# Properties predicted by machine learning for real and hypothetical materials

Nb$_3$LaO$_9$(100) surface (space group C2/m) / ML-r2SCAN / estimated energy gap at the surface: 2.07 eV
TaFeBa$_2$O$_6$(100) surface (space group P2$_1$/c) / ML-r²SCAN+U / estimated energy gap at the surface: 2.28 eV
W$_3$Zn$_2$O$_8$(11-20) surface (space group P6$_3$mc) / ML-r²SCAN+U / estimated energy gap at the surface: 1.22 eV
GaTlF$_4$(101) surface (space group Pnma) / ML-r2SCAN / estimated energy gap at the surface: 4.50 eV
RbYSO$_3$Cl$_2$(001) surface (space group P-1) / ML-r2SCAN / estimated energy gap at the surface: 5.18 eV
NaPSe$_6$(120) surface (space group Pca2$_1$) / ML-r²SCAN+rVV10 / estimated energy gap at the surface: 1.28 eV
MgZn2S3 (space group Cmc21), (100) surface / ML-r²SCAN+rVV10 / estimated energy gap at the surface: 3.22 eV
GaZnAsO$_6$(0001) surface (space group P-31c) / ML-r2SCAN / estimated energy gap at the surface: 2.25 eV